# Output of a DFT surrogate for known or invented materials (not simulated directly)

crystal & functional & remark & index of refraction at 633 nm \\
\hline
amorphous Si96Na4 oxide & ML-r²SCAN with HSE06's shift & a learned potential made the glass; this method failed a lab check & 1.47 \\
non-crystalline WO3/Ga2O3-doped SnO2 (12.2 mol% WO3 and 10.5 mol% Ga2O3) & ML-r²SCAN with HSE06's shift & a learned potential made the glass; this method failed a lab check & 2.04 \\
amorphous Bi$_{14.8}$Nb$_{11.5}$La$_{6.5}$Zn$_{3.2}$O$_{64}$ & ML-r²SCAN with HSE06's shift & a learned potential made the glass; this method failed a lab check & 2.25 \\
amorphous In$_{17.4}$Ga$_{16.6}$Mg$_{5.4}$Zn$_{2.1}$O$_{58.5}$ & ML-r²SCAN with HSE06's shift & a learned potential made the glass; this method failed a lab check & 1.99 \\
amorphous Hf51Nb28Ta21 oxide & ML-r²SCAN with HSE06's shift & a learned potential made the glass; this method failed a lab check & 2.13 \\
amorphous Ge$_{17.2}$Sc$_{12.8}$Al$_{6.6}$O$_{63.4}$ & ML-r²SCAN with HSE06's shift & a learned potential made the glass; this method failed a lab check & 1.85 \\
amorphous In78Si12Ga6W4 oxide & ML-r²SCAN with HSE06's shift & a learned potential made the glass; this method failed a lab check & 2.02 \\
amorphous Al$_{27.2}$Sc$_{8.9}$Nb$_{2.7}$O$_{61.1}$ & ML-r²SCAN with HSE06's shift & a learned potential made the glass; this method failed a lab check & 1.83 \\